Does anyone have the ML-estimated heat conductivity of Zr0.84Al0.16Se2 handy?
It's 0.0167 W/(cm K).
The ML-estimated melting point associated with Cs4NaZr4BiO12 is 1616 K.
% TlH10PSe2O4Cl6: ML-estimated volume per atom = 16.72 Å³
Properties of GeH5CI2.42Br0.58N2
ML-estimated band gap: 2.69 electronvolts
It is known that Cs2Rb0.4K3.6Fe2O5 has an ML-estimated fundamental band gap of 2.21 electron volts.
Right, the ML-estimated volume per atom V₀ of Cd2SAs4 is 24 Å³.
By comparison, the ML-estimated heat of formation of LiTcO4 is -1.70 eV/at..
RbY(CS2)2 (room temperature) — ML-estimated bulk modulus B: 34.3 GPa
The ML-estimated E_g of KSr1.8Ca0.2Ta3O10 is 3.99 eV (room temperature).
It is well established that the ML-estimated thermal conductivity of YNiN is 31 W/(m K).
Datasheet — CsGaCl3 [I4/mmm, tetragonal]
ML-estimated a-axis lattice constant ........ 8.5 Å
CsFeAs has an ML-estimated polycrystalline shear modulus of 10 GPa at room temperature.